GaNO4 (Pbcm, no. 57), (010) facet
functional: ML-r²SCAN+rVV10
E_surf: 0.32 J/m²

BH7C7NCl (P-1, no. 2), (010) facet
functional: ML-r²SCAN+rVV10
E_surf: 0.10 J/m²

SrMg3O4 (strontium magnesium oxide) (C2/m, no. 12), (31-1) facet
functional: ML-r²SCAN
E_surf: 0.75 J/m²

germanium ditelluride (R-3m, no. 166), (0001) facet
functional: ML-r²SCAN+rVV10
E_surf: 0.18 J/m²

intermetallic Mg2PtAg (Fm-3m, no. 225), (110) facet
functional: ML-r²SCAN
E_surf: 1.06 J/m²

TaSe (tantalum selenide) (P-6m2, no. 187), (10-11) facet
functional: ML-r²SCAN
E_surf: 0.61 J/m²

BaRhSi2P (I4mm, no. 107), (103) facet
functional: ML-GGA-PBEsol
E_surf: 0.89 J/m²

Mg5VSi2Se8 (P1, no. 1), (010) facet
functional: ML-r²SCAN
E_surf: 0.46 J/m²

LuB (lutetium boride) (R-3m, no. 166), (10-11) facet
functional: ML-GGA-PBEsol
E_surf: 1.62 J/m²

intermetallic Pt3AuBi5 (P2/m, no. 10), (013) facet
functional: ML-r²SCAN
E_surf: 0.63 J/m²

cobalt chromate (Cmcm, no. 63), (110) facet
functional: ML-r²SCAN+U
E_surf: 0.71 J/m²

LaYSbAs (R3m, no. 160), (11-20) facet
functional: ML-r²SCAN+rVV10
E_surf: 1.14 J/m²

BaCaZn2Ge2 (barium calcium zinc germanide) (P63/mmc, no. 194), (10-13) facet
functional: ML-r²SCAN
E_surf: 0.86 J/m²

Zn2Co3SbO8 (C2/m), (10-1) surface
functional: ML-r²SCAN
E_surf: 1.30 J/m²

CuCdGaS3 (copper cadmium gallium sulfide) (P-4, no. 81), (102) facet
functional: ML-r²SCAN
E_surf: 0.52 J/m²

Pb (P63/mmc), (10-11) surface
functional: ML-r²SCAN+rVV10
E_surf: 0.51 J/m²